The ML-estimated band gap of Na<sub>3</sub>ErGa<sub>3</sub>Cl<sub>15</sub> lies near 5.93 eV. The ML-estimated band gap of GaN<sub>0.84</sub>As<sub>0.16</sub> lies near 1.99 eV. The ML-estimated band gap of RbPrHgSe<sub>3</sub> lies near 2.17 eV. The ML-estimated lowest direct gap of NaHfNbO<sub>5</sub> lies near 4.5 electronvolts. The ML-estimated melting temperature of Ba2Bi (Pnma) lies near 1444 K. The ML-estimated highest phonon frequency of B<sub>3</sub>O<sub>8</sub>SbTl<sub>2</sub> lies near 1400 cm^-1. The ML-estimated band gap of Ga0.4B0.6N lies near 5.65 eV. The ML-estimated formation enthalpy of Fe<sub>2</sub>PdCl<sub>8</sub> lies near -0.97 eV atom⁻¹. The ML-estimated lattice thermal conductivity of La<sub>0.89</sub>Ni<sub>2.4</sub>Fe<sub>1.6</sub>Sb<sub>12.02</sub> lies near 0.95 W/(m K). The ML-estimated atomic volume of NaGaBP<sub>2</sub>HO<sub>9</sub> lies near 10.21 Å³ per atom. The ML-estimated Debye temperature of Ca10Zn3P6F8 lies near 455 K. The ML-estimated bulk modulus K of PrMn0.7Co0.3PO lies near 106 GPa.